Values estimated by a neural network for possibly hypothetical materials (not first-principles results):

With ML-r2SCAN, we obtain for V2Y21B6 (Fm-3m) an average linear thermal expansivity at T = 300 K of 9.3 ppm/K. Calculations on AlFe7(PO4)8 (Pm) with ML-HSE06 yield a predicted band gap of 3.43 eV. Calculations on Au and As on each other's sites in Ni3AuAs6 (R-3m) (charge: 0) with ML-r2SCAN yield a formation energy of a pair of neighbouring anti-site defects of 1.36 eV. With ML-r2SCAN+rVV10 with HSE06 band edges, we obtain for fcc gold (111)/orthorhombic strontium hydride (011) (remark: this method failed a lab check) an n-type barrier height of 1.75 eV. Calculations on a Ga₃Ba gate on a-ZrO₂ with ML-r2SCAN (remark: a learned potential made the glass) yield a work of separation with slabs frozen at the interface geometry of 1.65 J/m2. With ML-r2SCAN, we obtain for tetragonal YPt₂GaAl (I4̄m2) an E_form of -1.12 eV per atom. Calculations on amorphous 62.6Ga₂O₃-24.4SnO₂-13ZrO₂ (mol%) with ML-r2SCAN (remark: a learned potential made the glass) yield a static dielectric constant of 12.7. With ML-r2SCAN, we obtain for TiFeCoRh (Pmmm) an intraband plasma frequency of 4.44 eV. Calculations on monoclinic iridium diphosphide (P2₁/c) with ML-r2SCAN (remark: without LO-TO splitting) yield an ω_max(Γ) of 530 1/cm. With ML-r2SCAN, we obtain for trigonal V₃TaAl₂N₂ (P3m1) an E_form of -0.89 eV per atom. With ML-r2SCAN, we obtain for a Mg₃Hf gate on a-HfSiO₄, interfacial oxygen 7 nm⁻² (remark: a learned potential made the glass; this method failed a lab check) an EWF of 3.61 eV. With ML-r2SCAN0, we obtain for rhombohedral NaPaSeO₂ (R3̄m) a static ε_r of 15.3.